Machine-learning estimates, not calculations

Task: estimate the ML-estimated HSE06 hybrid DFT result for a sulfur substitutional next to a chlorine interstitial in diamond-cubic Ge.
Answer: association energy for (S(Ge)–Cl(i))[+] from S(Ge)[0] + Cl(i)[+] (positive means attraction) 1.67 eV